At the ML-r²SCAN+rVV10 level, ZnCa$_2$I$_6$ in No. 162 shows a hole mass (along c) of 0.90 m_e.